Predictions of a model fitted to DFT (not simulated directly):

crystal, symmetry, case, functional, remark, result
bismite-structured Bi2O3(−101)–Cu(111) interface, -, -, ML-r2SCAN+rVV10 with HSE06 band edges, -, Schottky barrier height for electrons 1.5 eV
LuSb2O4F, P-1, -, ML-DFT-r2SCAN, -, E_form -2.4 eV atom⁻¹
Y0.49Si0.43Ti0.08O0.93N0.55 glass, -, -, ML-DFT-r2SCAN, a learned potential made the glass, E_form -2.6 eV atom⁻¹
lanthanum iron oxide (La7FeO12), C2/c, "O diffusion via vacancies, ion charge: -2, path: the easiest", ML-r2SCAN on a learned potential's paths, -, diffusion barrier 0.8 eV
Sr2MgWO6, P21/c, -, ML-DFT-r2SCAN, -, B0 142 GPa
MnO(OH)2 homobilayer, -, -, ML-r2SCAN+rVV10, this method failed a lab check, interlayer separation energy 0.82 J/m2
molybdenum iron silicide (Mo11FeSi24), C2, -, ML-DFT-r2SCAN, -, electronic dielectric permittivity εel (r2SCAN meta-GGA) 24
magnesium tin vanadium fluoride (MgSnVF6), P-31c, -, ML-r2SCAN+U and HSE06, -, static k value 15
NaZnPO4, P21/c, "(104) surface, from the bulk band edges", ML-DFT-HSE06, -, IP 8.1 eV
SrPt2Y intermetallic, R-3m, -, ML-DFT-r2SCAN, -, electron-phonon resistivity at 300 K 13 μΩ cm
ScPt5Au2 intermetallic, Fmmm, -, ML-DFT-r2SCAN, -, plasma frequency 4.2 eV
Sc4B3C4, Cmmm, -, ML-DFT-r2SCAN, -, shear modulus G 98 GPa